Learned estimates of DFT results for known or invented materials.

- monoclinic ordered Sr1.5Ca1.5Ni2H12Pd2 (space group Pm): ML-r2SCAN intraband plasma frequency 2.6 eV
- monoclinic AgPt2Sb2 (space group P21/m): ML-r2SCAN+rVV10 predicted bandgap 0.0 eV
- GaSb0.5As0.5–Si0.8125Ge0.09375Sn0.09375 heterointerface, pseudomorphic on Ge(110): ML-HSE06 + SOC (remark: this method failed a lab check) CBO (Si0.8125Ge0.09375Sn0.09375 − GaAs0.5Sb0.5) -0.3 eV
- Pd3Os on an a-ZrO2 substrate: ML-r2SCAN (remark: a learned potential made the glass) work of separation with slabs frozen at the interface geometry 1.2 J/m2
- orthorhombic BiSb2S5 (space group Ama2): ML-r2SCAN+rVV10 predicted bandgap 1.0 eV
- cubic SrSnF6 (space group Fm-3m), (100) surface plane, from the bulk band edges: ML-HSE06 ionization potential 11.4 eV
- BaMg2Bi2(10-11) [P-3m1] on Mg2Sn(111) [Fm-3m]: ML-r2SCAN+rVV10 with HSE06 band edges VBO (BaMg2Bi2 − Mg2Sn) -0.3 eV
- Fm-3m SrF2(111) on Pnma MoO3(100), fit 2: ML-r2SCAN+rVV10 (remark: this method failed a lab check) interfacial work of separation 0.2 J/m2
- cubic MgZr6In (space group Pm-3): ML-r2SCAN modulus of elasticity in shear 48 GPa
- rhombohedral BaPo(BO3)2 (space group R-3), Ba on the Po site: ML-HSE06 (remark: further charges may be stable) E(-/0) - E_VBM 0.6 eV
- a-AlSiON (32.4 at.% Al, 9.1 at.% Si, 41.5 at.% O and 16.9 at.% N): ML-r2SCAN (remark: a learned potential made the glass) formation energy -2.5 eV/atom
- ZrSi2(010) [Cmcm] on top of As2Te3(201) [C2/m]: ML-r2SCAN+rVV10 with HSE06 band edges (remark: this method failed a lab check) Schottky barrier height for electrons 0.2 eV
- tetragonal RbIO4 (space group I41/a), missing Rb atom: ML-HSE06 (remark: further charges may be stable) E(-/0) - E_VBM 1.2 eV
- Lu/O-terminated diamond(111) interface: ML-r2SCAN energy per unit interface area -7.1 J/m2
- Al0.125Ga0.875As0.5625Sb0.4375–Hg0.5Zn0.5S0.625Se0.375 heterointerface, pseudomorphic on GaAs(001): ML-HSE06 + SOC (remark: this method failed a lab check) CBO (Hg0.5Zn0.5S0.625Se0.375 − Al0.125Ga0.875As0.5625Sb0.4375) -1.0 eV
- Ga in Cu at 500 K: ML-r2SCAN free energy of grain boundary segregation -0.2 eV
- Al0.1875In0.8125As–In0.25Al0.75As0.375Sb0.625 heterointerface, pseudomorphic on InAs(110): ML-HSE06 + SOC (remark: this method failed a lab check) VBO (In0.8125Al0.1875As − In0.25Al0.75As0.375Sb0.625) -0.2 eV
- Rh (space group Cmcm), (100) surface: ML-RPBE DFT-RPBE adsorption energy E_ads of Cl -0.9 eV
- β-Ga1.75In0.25O3–β-In0.5Al1.5O3 heterointerface, pseudomorphic on β-Ga2O3(001): an ML model of a dielectric-dependent hybrid + SOC (remark: this method failed a lab check) VBO (β-In0.25Ga1.75O3 − β-Al1.5In0.5O3) 0.3 eV
- orthorhombic RbHf3N4 (space group Pmc21), neutral missing N atom, N-rich: ML-r2SCAN E_f 4.0 eV
- tetragonal ordered ScAl0.5In0.5 (space group P4/mmm), (110) surface plane: ML-r2SCAN E_vac − E_F 3.7 eV
- triclinic ordered SrCdGeTe1.6Se2.4 (space group P-1), at 300 K: ML-r2SCAN+rVV10 lattice thermal conductivity κ_pure of isotopically pure material 0.4 W/(m K)
- hexagonal Ge (space group P63/mmc), Al at infinite dilution: ML-r2SCAN enthalpy of dissolution of the solute from its elemental form 0.2 eV
- orthorhombic ordered NiGe0.5Si0.5 (space group Pmn21), Ge–Si antisite pair, charge: 0: ML-r2SCAN energy required to interchange two atoms on nearby lattice sites 0.0 eV